Calculated results with some random noise added

{"compound": "hafnium dioxide (HfO₂)", "space_group": "Pca2₁", "system": "defect pair of an Y-on-Hf substitution and a C-on-O substitution", "method": "approximate hybrid DFT (HSE06)", "binding energy Eb for neutral defects (positive if bound) [eV]": 2.66}